Estimated by a model fitted to DFT

{"compound": "C49 ZrSi2(010) on an A15 Nb3Au(100) substrate", "method": "ML-predicted r2SCAN+rVV10", "work of separation [J/m²]": 4.89}
{"compound": "I4/m Ba2CaWO6(001) on I-4 ZnAl2Te4(100)", "method": "ML-predicted r2SCAN+rVV10", "work of separation [J/m²]": 0.38}
{"compound": "fcc Pt(111) on a rhombohedral RbLuO2(0001) substrate", "method": "ML-predicted r2SCAN+rVV10", "remark": "this method failed a lab check: work of separation", "work of separation [J/m²]": 0.72}
{"compound": "β-gallia-structured Al2O3(100)–Sr(111) interface", "method": "ML-predicted r2SCAN+rVV10", "remark": "this method failed a lab check: a work of adhesion's change between two substrates", "work of separation [J/m²]": 0.42}
{"compound": "P63mc MoN(11-20) on Pnna SnWO4(010)", "method": "ML-predicted r2SCAN+rVV10", "remark": "this method failed a lab check: work of separation", "work of separation [J/m²]": 1.29}
{"compound": "Fm-3m Ag(110) on P63/mmc Ti(10-11)", "method": "ML-predicted r2SCAN+rVV10", "work of separation [J/m²]": 3.06}
{"compound": "bcc Nb(110) on a hexagonal AlB2(10-11) substrate", "method": "ML-predicted r2SCAN+rVV10", "work of separation [J/m²]": 4.76}
{"compound": "cubic RbCaF3(110) on a cubic PbTe(100) substrate", "method": "ML-predicted r2SCAN+rVV10", "work of separation [J/m²]": 0.39}